Values estimated by a neural network:

ML-r²SCAN with HSE06 band edges run on HfRu contact on ZnO(10-10) (remark: this method failed a lab check) finished: electron Schottky barrier = -0.2 eV
ML-r²SCANh run on Sr2CaTeO6 [P2_1] finished: clamped-ion dielectric permittivity ε(∞) = 3.3
ML-GW (G₀W₀@r²SCAN) run on KC2N2I [C2/m] finished: estimated band gap = 7.1 eV
ML-DFT (r2SCAN) run on K2Al2OS3 [C2], potassium–aluminum anti-site defect pair, charge: 0 finished: formation energy of a close antisite pair = 4.0 eV
ML-HSE06 + spin-orbit coupling run on junction between InxAl1−xAs (x = 0.4375) and InxAl1−xP (x = 0.9375), strained to In0.6875Ga0.3125As (001) (remark: this method failed a lab check) finished: VBO (In0.4375Al0.5625As relative to In0.9375Al0.0625P) = 0.2 eV
ML-r²SCAN with HSE06 band edges run on Sr7Zr9CuN17 [P-1], N_Zr (remark: further charges may be stable) finished: (0/1+) charge transition level above the VBM = 0.6 eV
ML-hybrid DFT (HSE06) run on GdLa3Te4I4 [Cmm2] finished: estimated band gap = 2.1 eV
ML-DFT (r2SCAN) run on SrCuSn3 [Cmmm], (100) surface finished: H adsorption energy (r2SCAN) = -0.1 eV
ML-r²SCAN+rVV10 run on a-Al0.37Hf0.36La0.27O1.35N0.22 (remark: a learned potential made the glass) finished: Young's modulus (Y) = 119 GPa
ML-DFT (r2SCAN) run on (1 -1 2)-oriented Ag8Al7NpCl32 surface [P-1] finished: ionisation energy = 6.0 eV
ML-DFT (r2SCAN) run on (0001)-oriented MgBe4CN2 surface [R-3m] finished: γ_surf = 1.3 J/m^2
ML-hybrid DFT (HSE06) run on La6Nd4Mg5Ti5N30 [P-1] (remark: 4f levels left out) finished: estimated band gap = 1.6 eV
ML-HSE06 + spin-orbit coupling run on GaAs0.5625Sb0.4375/Al0.75Ga0.25As0.625Sb0.375 on InP(001) (remark: this method failed a lab check) finished: VBO (GaAs0.5625Sb0.4375 relative to Al0.75Ga0.25As0.625Sb0.375) = 0.4 eV
ML-hybrid DFT (HSE06) run on a-Si4Te61Se35 (at.%) (remark: a learned potential made the glass) finished: estimated electronic band gap ignoring tail states = 1.4 eV
ML-r²SCAN+U run on ZnLiF5 [C2/m] finished: estimated band gap = 0.6 eV
ML-r²SCAN, averaged at 300 K, over all directions run on Al4SiSnC3 [F-43m] finished: average hole effective mass = 0.5 m_0
ML-DFT (r2SCAN) run on VLaPdB3C3Bi [R3], (10-17) surface finished: γ_surf = 1.3 J/m^2
ML-hybrid DFT (HSE06) run on CrVO4 [Cmcm], (001) surface, from the bulk band edges finished: ionisation energy = 7.2 eV
an ML model of a dielectric-dependent hybrid + spin-orbit coupling run on junction between LaScO3 and LaGaxIn1−xO3 (x = 0.75), strained to LaGaO3 (001) (remark: this method failed a lab check) finished: CBO (LaGa0.75In0.25O3 relative to LaScO3) = -0.7 eV
ML-r²SCAN+rVV10 run on Pt3Ge2(001)/FeP2(010) stack (remark: this method failed a lab check) finished: separation work = 1.9 J/m^2
ML-DFT (r2SCAN) run on C13H17NO [P21], N and H on each other's sites, charge: 0 finished: formation energy of a close antisite pair = 0.5 eV
ML-DFT (r2SCAN) run on Sc4HfIrO4(PO4)4 [I4_1/a], V_O^{0}, O-rich growth conditions finished: E_form = 3.3 eV
ML-DFT (PBEsol) run on Zr5NSb3 [P6_3/mcm] finished: room-temperature resistivity = 126 μΩ-cm
ML-DFT (PBEsol) run on (1 1 1)-oriented Ga12Ni2IrPt15 surface [P4/mmm] finished: E_vac − E_F = 4.9 eV
ML-r²SCAN+rVV10 run on (3 1 0)-oriented K2Y2USe6 surface [C2/m] finished: γ_surf = 0.5 J/m^2
ML-r²SCAN+rVV10 run on Nb5Si3(110)/As2Te3(001) stack (remark: this method failed a lab check) finished: separation work = 3.0 J/m^2
ML-r²SCAN+rVV10 run on Na2Hf(OH)6 (2L) (remark: this method failed a lab check) finished: interfacial work of separation = 0.46 J/m^2
ML-DFT (r2SCAN) run on Rh2InMn [P-6m2] finished: E_form = -0.4 eV atom⁻¹
ML-HSE06 + spin-orbit coupling run on Hg0.0625Zn0.375Cd0.5625S0.1875Se0.8125/InAs0.25P0.75 on In0.25Al0.75Sb(001) (remark: this method failed a lab check) finished: CBO (InAs0.25P0.75 relative to Hg0.0625Zn0.375Cd0.5625S0.1875Se0.8125) = -0.1 eV
ML-DFT (r2SCAN) run on (11-22)-oriented YTaF8 surface [P6_122], from the bulk band edges finished: ionisation energy = 10.9 eV
ML-r²SCAN+rVV10 run on Pb3As2Te6 (2L) (remark: this method failed a lab check) finished: interfacial work of separation = 0.35 J/m^2
an ML model of the study of a defect (r²SCAN, against HSE06's band edges) run on K2Cu3AlTe4 [C222], H_i (remark: further charges may be stable) finished: E_f(defect) at E_F = (E_V + E_C)/2 for the most favorable chemical potentials = 1.4 eV